Estimated by a model fitted to DFT

Calculations on I4/mcm Hf2Si(211) on I4/mmm VNi3(112) with ML-r2SCAN+rVV10 yield a separation work of 4.5 J m-2.
Calculations on Pm-3m YbHg(100) on I4/mmm Y2BiO2(001) with ML-r2SCAN+rVV10 yield a separation work of 2.2 J m-2.
With ML-r2SCAN+rVV10, we obtain for a ScSi(111) [Cmcm]/Y5Si3(10-10) [P6_3/mcm] junction a separation work of 2.4 J m-2.
Calculations on a PrHg(110) [Pm-3m]/SrHg(110) [Pm-3m] junction with ML-r2SCAN+rVV10 yield a separation work of 1.6 J m-2.
Calculations on a TiAl(101) [P4/mmm]/PrB6(111) [Pm-3m] junction with ML-r2SCAN+rVV10 yield a separation work of 3.4 J m-2.
Calculations on a Co(100) [Fm-3m]/HfZrO4(001) [P2_1] [ferroelectric hafnia (100)] junction with ML-r2SCAN+rVV10 (remark: this method failed a lab check: work of separation) yield a separation work of 1.9 J m-2.
Calculations on a Ba3SiO5(001) [I4/mcm]/KPrO2(10-14) [R-3m] junction with ML-r2SCAN+rVV10 yield a separation work of 0.9 J m-2.
With ML-r2SCAN+rVV10, we obtain for a ZrTe2(0001) [P-3m1]/Na(110) [Im-3m] junction a separation work of 1 J m-2.
Calculations on a Cr2AlC(0001) [P6_3/mmc]/CuAlS2(103) [I-42d] junction with ML-r2SCAN+rVV10 (remark: this method failed a lab check: work of separation) yield a separation work of 2.8 J m-2.
Calculations on a Hf2Si(211) [I4/mcm]/ScSi(010) [Cmcm] junction with ML-r2SCAN+rVV10 yield a separation work of 2.9 J m-2.
Calculations on R-3m MoB2(10-11) on I41/amd YPO4(110) with ML-r2SCAN+rVV10 (remark: this method failed a lab check: work of separation) yield a separation work of 1.1 J m-2.
Calculations on a Nb3Te4(10-10) [P6_3/m]/RuAl(111) [Pm-3m] junction with ML-r2SCAN+rVV10 yield a separation work of 3.4 J m-2.